Estimates from a network trained on simulations for possibly hypothetical materials.

Ti2O3(0001) (R-3c)/Cs2TeCl6(111) (Fm-3m)
functional: ML-r²SCAN+rVV10
remark: this method failed a lab check
work of separation: 1.15 J/m²

Al(111) (Fm-3m)/FeGa3(111) (P4_2/mnm), fit 2
functional: ML-r²SCAN+rVV10
remark: this method failed a lab check
work of separation: 2.07 J/m²

Zr3AlN(021) (Cmcm)/TiO2(101) (I4_1/amd)
functional: ML-r²SCAN+rVV10
remark: this method failed a lab check
work of separation: 2.43 J/m²

Bi2OS2(001) (P4/nmm)/CaF2(111) (Fm-3m)
functional: ML-r²SCAN+rVV10
remark: this method failed a lab check
work of separation: 0.34 J/m²

F-43m AlAs(110) on F-43m ZnTe(110)
functional: ML-r²SCAN+rVV10
remark: this method failed a lab check
work of separation: 0.88 J/m²

BaSnO3(100) (Pm-3m)/SrMg2As2(0001) (P-3m1), fit 2
functional: ML-r²SCAN+rVV10
remark: this method failed a lab check
work of separation: 1.93 J/m²

PtO2(010) (Pnnm)/Mg3NF3(100) (Pm-3m)
functional: ML-r²SCAN+rVV10
remark: this method failed a lab check
work of separation: 1.91 J/m²

La2O3(0001) (P-3m1)/RbLuSe2(0001) (R-3m)
functional: ML-r²SCAN+rVV10
remark: this method failed a lab check
work of separation: 0.21 J/m²